About these data: all values are estimated by a machine-learned model of the named method and are neither calculated nor measured. Some random noise has been added.

According to surrogate r2SCAN, the segregation energy (minimum dopant energy over interface sites minus its energy within the semiconductor) for the HfC (rock salt)/Ge(111) heterointerface hosting Cu at an interstitial site (remark: an idealized interface) equals -2.1 eV.
The surrogate r2SCAN prediction for the best-site segregation energy of substitutional C placed at the amorphous Zr0.8Sc0.2O1.9-on-Ge(001) interface (remark: an idealized interface; a learned potential made the glass) is -1.22 eV.
Density functional theory with surrogate r2SCAN puts the dopant segregation energy for an interface between Ir2Si and Si(111) containing one Ni atom in an interstitial position (remark: an idealized interface) at about -1.9 eV.
Modelling C substituting for Si at the LaRh3/Si(111) interface (remark: an idealized interface) with surrogate r2SCAN, one finds that the bulk-to-interface segregation energy is -1.32 eV.
The interface segregation energy (referenced to the dopant inside the semiconductor, negative if the best interface site attracts it) for interstitial H at the interface of Si(111) with an overlayer of Ta2B (remark: an idealized interface), according to surrogate r2SCAN, is about -0.7 eV.
For the segregation energy of interstitial Ti at the boundary between SiGe(110) and a film of Pb (remark: an idealized interface), surrogate r2SCAN yields -1.14 eV.
If surrogate r2SCAN is used for Al on Ge(001) with substitutional Al on the Ge site at the interface (remark: an idealized interface), the resulting interface segregation energy is about -0.2 eV.
Within the surrogate r2SCAN approximation, the best-site segregation energy (interface minus semiconductor interior) for B at an interstitial site at the ZrW2/Si(001) interface (remark: an idealized interface) takes the value -3.70 eV.
Our surrogate r2SCAN estimate of the segregation energy per dopant atom for the Eu/SiGe(001) interface with B occupying one Si site (remark: an idealized interface) is -1.09 eV.
The surrogate r2SCAN result for the interface segregation energy (lowest-energy interface site minus semiconductor bulk site) of the amorphous Al0.9Mg0.1O1.45/SiGe(001) heterointerface hosting a single Se atom replacing Si (remark: an idealized interface; a learned potential made the glass) is about -1.6 eV.
According to surrogate r2SCAN, the interfacial segregation energy (energy at the preferred interface site, taking the semiconductor interior as zero) for the BeAu/Si(001) heterointerface hosting C on a host lattice site (remark: an idealized interface) equals about -0.5 eV.
